Approximate values from a learned model for real and hypothetical materials (not calculations).

Sb-doped hcp-Co at 650 K by ML-r²SCAN => free energy of segregation to grain boundaries -0.59 eV
Pd impurity in Co at T = 700 K by ML-r²SCAN => free energy of segregation to grain boundaries -0.31 eV